FrBi3S2O11 in P42mc was studied in ML-r²SCAN, where its mean electron effective mass equals 0.77 m_e.